These calculated values have been blurred a little, so none is exact

- monoclinic HfO2, complex of substitutional Sr on the Hf sublattice and a Sr_Hf substitution: approximate HSE06 (remark: the host may rearrange around Sr_Hf–Sr_Hf(-2)) -2/-4 ionization level above the VBM 1.58 eV